Estimates from a network trained on simulations for known or invented materials (not calculations):

Crystal & Method & Remark & Electron barrier [eV] \\
\hline
Tb on β-Ga2O3(001) & ML-r2SCAN with HSE06 band edges & this method failed a lab check; 4f levels left out & -0.06 \\
c-BN(001) contacted by LaZn$_5$ & ML-r2SCAN with HSE06 band edges & this method failed a lab check & 3.31 \\
Si(110) contacted by WIr$_3$ & ML-r2SCAN with HSE06 band edges & this method failed a lab check & 0.60 \\
c-BN(001) contacted by ZrCr$_2$ & ML-r2SCAN with HSE06 band edges & this method failed a lab check & 3.37 \\
InGaAs$_2$(001) contacted by MgY & ML-r2SCAN with HSE06 band edges & this method failed a lab check & -0.35 \\
AlN(0001) contacted by IrGa & ML-r2SCAN with HSE06 band edges & this method failed a lab check & 2.79 \\
Si(001) contacted by Hf$_5$Sn$_3$, with interfacial Ba & ML-r2SCAN with HSE06 band edges & this method failed a lab check & 0.24 \\
NiP3 on Si(110), with segregated Zn & ML-r2SCAN with HSE06 band edges & this method failed a lab check & 0.36 \\
Ge(001) contacted by OsO$_2$ & ML-r2SCAN with HSE06 band edges & this method failed a lab check & 0.47 \\
AlN(10-10) contacted by Lu$_3$Si$_5$ & ML-r2SCAN with HSE06 band edges & this method failed a lab check & 2.35 \\
Ge(110) contacted by Cu$_2$Sb & ML-r2SCAN with HSE06 band edges & this method failed a lab check & 0.59 \\
InGaAs$_2$(001) contacted by PdBi$_2$ & ML-r2SCAN with HSE06 band edges & this method failed a lab check & 0.02 \\
O-terminated diamond(001) contacted by LaNi$_3$ & ML-r2SCAN with HSE06 band edges & this method failed a lab check & 3.81 \\
InP(001) contacted by AuGa & ML-r2SCAN with HSE06 band edges & this method failed a lab check & 0.45 \\
Ge(001) contacted by NiSb & ML-r2SCAN with HSE06 band edges & this method failed a lab check & 0.63 \\
TiIr on AlGaSb2(001) & ML-r2SCAN with HSE06 band edges & this method failed a lab check & 0.43 \\
GaN(000-1) contacted by ZrSi$_2$ & ML-r2SCAN with HSE06 band edges & this method failed a lab check & 0.82 \\
Si(111) contacted by VGe$_2$, with interfacial In & ML-r2SCAN with HSE06 band edges & this method failed a lab check & 0.57 \\
InGaP$_2$(110) contacted by HfB$_2$ & ML-r2SCAN with HSE06 band edges & this method failed a lab check & 0.72 \\
c-BN(001) contacted by NiAl & ML-r2SCAN with HSE06 band edges & this method failed a lab check & 2.88 \\
Ge(111) contacted by W & ML-r2SCAN with HSE06 band edges & this method failed a lab check & 0.61 \\
Ge(111) contacted by AuGa$_2$ & ML-r2SCAN with HSE06 band edges & this method failed a lab check & 0.69 \\
Sc5Sn3 on Si(001) & ML-r2SCAN with HSE06 band edges & this method failed a lab check & 0.12 \\
ZnO(0001) contacted by YRh & ML-r2SCAN with HSE06 band edges & this method failed a lab check & -0.59 \\